Estimates, from a fitted model

For each compound: ML-estimated band-gap energy [electron-volts]; ML-estimated heat of formation [eV atom⁻¹]; ML-estimated Debye temperature Θ_D [K]; ML-estimated thermal conductivity [W/(cm K)]
GdSbSe3, 0.9 -1.1 196 0.0075
Bi0.75S2Sb0.25 (C2/m, monoclinic), 1.2 -0.29 190 0.0098
Cu3As1.88V0.12O8, 2.6 -1.2 386 0.0315
Sb(SH)3, 3.0 -0.19 195 0.0116
NaSr9ZnP7O28, 6.7 -3.1 461 0.0154
Ga0.82In0.18N, 2.7 -0.59 562 0.284
CsLaSe2O8 (P21/c, monoclinic), 5.1 -1.8 266 0.0153
Cs2Sn5BPO15, 4.1 -2.2 385 0.0206
Mn0.34Zn0.66SiN2, 3.9 -1.0 680 0.093
Ga2CoCl8, 3.8 -1.3 186 0.0125
AgGaReS4, 1.5 -0.56 226 0.0128
NaIn0.5Fe0.5O2, 2.4 -1.9 500 0.056
SrMg2As1.92Sb0.08, 1.6 -1.1 340 0.051
Tl0.8In0.88Sn0.12Se2, 1.8 -0.56 150 0.00455
Y6V4Pb6O25, 2.7 -2.7 317 0.0181
Cu1.48Ag0.52ZnSnSe4, 1.0 -0.47 231 0.0164